According to ML-r²SCAN, AlLa3SnY in P4mm, no. 99 has a states at Fermi level of 0.67 per eV per atom.